Estimates from a network trained on simulations for real and hypothetical materials (not first-principles results):

ML-r2SCAN+U run on Ag2NiCoF6 (P2_1/c) finished: estimated band gap = 2.25 eV
ML-r2SCAN+rVV10 run on Au2SiLa4 (I-42m) finished: estimated band gap = 0.00 eV
ML-r2SCAN+rVV10 run on YOsN (P4/nmm) finished: estimated band gap = 0.00 eV
ML-DFT-LDA run on CuAl6 (Cmcm) finished: estimated band gap = 0.00 eV
ML-r2SCAN meta-GGA run on SrTaN2 (R-3m) finished: estimated band gap = 0.00 eV
ML-r2SCAN meta-GGA run on HoAsS (Pnma) (remark: 4f levels left out) finished: estimated band gap = 0.00 eV
ML-r2SCAN meta-GGA run on Mg3ZrCu8 (Fmmm) finished: estimated band gap = 0.00 eV
ML-r2SCAN+rVV10 run on K6Bi2O (C2/c) finished: estimated band gap = 0.42 eV
ML-r2SCAN meta-GGA run on ZnCoNiSn (F-43m) finished: estimated band gap = 0.00 eV
ML-r2SCAN meta-GGA run on Ta4Sr (I4_1md) finished: estimated band gap = 0.00 eV
ML-r2SCAN meta-GGA run on Zr2S3 (C2/m) finished: estimated band gap = 0.00 eV
ML-r2SCAN meta-GGA run on PdBr2 (P2_1/c) finished: estimated band gap = 1.05 eV